Estimated by a model fitted to DFT

Calculations on a film of R-3m Y2C(0001) on P6_3/mmc Cr2AlC(10-10) with ML-estimated r2SCAN+rVV10 yield a work of separation of 2.16 J m-2.

Calculations on Cmcm DyCl3(021) on I41/amd TiO2(101) with ML-estimated r2SCAN+rVV10 yield a work of separation of 0.49 J m-2.

With ML-estimated r2SCAN+rVV10, we obtain for Pa-3 MgTe2(110) on Fm-3m KI(110) a work of separation of 0.49 J m-2.

Calculations on a film of P4/mmm MnPt(110) on I4/mmm Bi2O2Te(101) with ML-estimated r2SCAN+rVV10 (remark: this method failed a lab check: work of separation) yield a work of separation of 1.39 J m-2.

Calculations on a film of I4/mmm OsAl2(001) on I4_1/amd HfSiO4(110) with ML-estimated r2SCAN+rVV10 yield a work of separation of 1.31 J m-2.

With ML-estimated r2SCAN+rVV10, we obtain for a film of Fd-3m Ge(110) on Fd-3m Si(111) a work of separation of 2.33 J m-2.

With ML-estimated r2SCAN+rVV10, we obtain for a film of Pnma Ru2Si(100) on I4/mcm W2B(101) a work of separation of 6.13 J m-2.

With ML-estimated r2SCAN+rVV10, we obtain for a film of Fm-3m HgPo(110) on P6_3/mmc Tl(10-11) a work of separation of 0.98 J m-2.

With ML-estimated r2SCAN+rVV10, we obtain for P-3m1 Sc2C(01-11) on Immm LiC(101) (remark: this method failed a lab check: work of separation) a work of separation of 1.46 J m-2.

With ML-estimated r2SCAN+rVV10, we obtain for Pnma TiSi(110) on Pna21 CdP2(100) (remark: this method failed a lab check: work of separation) a work of separation of 1.12 J m-2.

Calculations on a film of Fm-3m PtIn2(111) on P6_3/mmc Ti2AlC(0001) with ML-estimated r2SCAN+rVV10 yield a work of separation of 2.96 J m-2.

With ML-estimated r2SCAN+rVV10, we obtain for a film of Pnnm CaCl2(110) on Fm-3m K2S(110) a work of separation of 0.47 J m-2.